Estimates for ideal, clean interfaces

With ML-r2SCAN+rVV10, we obtain for Fm-3m Ir(111) on P63/mmc Mg(10-11) an interface separation energy of 3.7 J/m2.
Calculations on the hexagonal NbB<sub>2</sub> (10-11)/tetragonal TiAl (110) interface with ML-r2SCAN+rVV10 yield an interface separation energy of 3.4 J/m2.
With ML-r2SCAN+rVV10, we obtain for the tetragonal TaRu (110)/cubic NaBr (110) interface (remark: this method failed a lab check: work of separation) an interface separation energy of 0.7 J/m2.
Calculations on the orthorhombic Cu<sub>3</sub>Al (100)/cubic Ni (110) interface with ML-r2SCAN+rVV10 yield an interface separation energy of 3.7 J/m2.
With ML-r2SCAN+rVV10, we obtain for rhombohedral TlBiS2(10-11)/rhombohedral RbLaS2(10-11) an interface separation energy of 0.8 J/m2.
With ML-r2SCAN+rVV10, we obtain for the cubic ThTe (110)/orthorhombic W<sub>2</sub>C (010) interface an interface separation energy of 3.5 J/m2.
Calculations on Cmcm La3TaO7(110) on P-3m1 La2O3(0001) with ML-r2SCAN+rVV10 yield an interface separation energy of 1 J/m2.
With ML-r2SCAN+rVV10, we obtain for Fm-3m Pb(111) on P-3m1 PtSe2(0001) an interface separation energy of 0.6 J/m2.
Calculations on Pnma GdAlO3(001) on Fm-3m RbI(110) with ML-r2SCAN+rVV10 yield an interface separation energy of 0.4 J/m2.
With ML-r2SCAN+rVV10, we obtain for P6/mmm NbB2(10-11) on P-3m1 PtSe2(0001) an interface separation energy of 0.7 J/m2.
With ML-r2SCAN+rVV10, we obtain for Im-3m Li(110) on R-3m AgScO2(01-12) (remark: this method failed a lab check: work of separation) an interface separation energy of 1.6 J/m2.
Calculations on the hexagonal Pm (0001)/tetragonal Mo<sub>3</sub>B<sub>2</sub> (100) interface with ML-r2SCAN+rVV10 yield an interface separation energy of 3.6 J/m2.
Calculations on the tetragonal Ni<sub>3</sub>P (110)/tetragonal Co<sub>2</sub>B (101) interface with ML-r2SCAN+rVV10 yield an interface separation energy of 3.8 J/m2.
With ML-r2SCAN+rVV10, we obtain for P4/mbm Hf3Ge2(100) on I4/mmm WSi2(001) an interface separation energy of 3.6 J/m2.
With ML-r2SCAN+rVV10, we obtain for the hexagonal AlB<sub>2</sub> (10-12)/cubic HfPdSn (110) interface (remark: this method failed a lab check: work of separation) an interface separation energy of 2.8 J/m2.
Calculations on Sb (0001) bonded to brookite-type TiO<sub>2</sub> (001) with ML-r2SCAN+rVV10 (remark: this method failed a lab check: a work of adhesion's change between two substrates) yield a work of interfacial separation per unit area of 0.3 J/m2.
Calculations on the TiSi<sub>2</sub> (010) (Cmcm)/cubic ScNi<sub>2</sub> (110) interface with ML-r2SCAN+rVV10 yield an interface separation energy of 4.4 J/m2.
With ML-r2SCAN+rVV10, we obtain for the hexagonal Pt<sub>2</sub>B (10-10)/orthorhombic PtGe<sub>2</sub> (010) interface an interface separation energy of 2.3 J/m2.
With ML-r2SCAN+rVV10, we obtain for the cubic YbHg (110)/cubic TiN (100) interface an interface separation energy of 1.5 J/m2.
Calculations on Cmcm VB(010) on P4/mmm MnIr(110) with ML-r2SCAN+rVV10 yield an interface separation energy of 5.3 J/m2.
Calculations on the cubic YbPd (110)/orthorhombic Ag<sub>2</sub>BaSnS<sub>4</sub> (001) interface with ML-r2SCAN+rVV10 (remark: this method failed a lab check: work of separation) yield an interface separation energy of 1.6 J/m2.
With ML-r2SCAN+rVV10, we obtain for the monoclinic TaAs<sub>2</sub> (20-1)/hexagonal Sc<sub>5</sub>Ge<sub>3</sub> (0001) interface an interface separation energy of 2.5 J/m2.
With ML-r2SCAN+rVV10, we obtain for V(110) on Mo-ended SrMoO3(001) (cubic perovskite structure) (remark: this method has passed no lab check, and failed one on pairs that react) a work of interfacial separation per unit area of 3.9 J/m2.
With ML-r2SCAN+rVV10, we obtain for the cubic NdS (100)/orthorhombic Sr<sub>2</sub>Ta<sub>2</sub>O<sub>7</sub> (010) interface (remark: this method failed a lab check: work of separation) an interface separation energy of 1 J/m2.
With ML-r2SCAN+rVV10, we obtain for P-6m2 LiPd(0001) on I-42d AgInSe2(110) (remark: this method failed a lab check: work of separation) an interface separation energy of 1.6 J/m2.
Calculations on the monoclinic Hf<sub>2</sub>Te (001)/tetragonal Si<sub>3</sub>Ge (112) [diamond structure (110)] interface with ML-r2SCAN+rVV10 (remark: this method failed a lab check: work of separation) yield an interface separation energy of 1.4 J/m2.
Calculations on the cubic YNi<sub>2</sub> (110)/cubic Sr<sub>3</sub>BiN (110) interface with ML-r2SCAN+rVV10 (remark: this method failed a lab check: work of separation) yield an interface separation energy of 2 J/m2.
With ML-r2SCAN+rVV10, we obtain for the cubic Cu (111)/orthorhombic GeSe (001) interface (remark: this method failed a lab check: work of separation) an interface separation energy of 1 J/m2.
Calculations on the hexagonal C (0001)/hexagonal MoS<sub>2</sub> (0001) interface with ML-r2SCAN+rVV10 (remark: this method failed a lab check: work of separation) yield an interface separation energy of 0.4 J/m2.
With ML-r2SCAN+rVV10, we obtain for the hexagonal Tc (10-10)/hexagonal BaAgP (10-10) interface (remark: this method failed a lab check: work of separation) an interface separation energy of 2.1 J/m2.
Calculations on the orthorhombic Pt<sub>2</sub>Ge<sub>3</sub> (100)/cubic PtAs<sub>2</sub> (110) interface with ML-r2SCAN+rVV10 (remark: this method failed a lab check: work of separation) yield an interface separation energy of 2.2 J/m2.
Calculations on the cubic ScAl<sub>3</sub> (100)/tetragonal CoPt (100) interface with ML-r2SCAN+rVV10 yield an interface separation energy of 4.4 J/m2.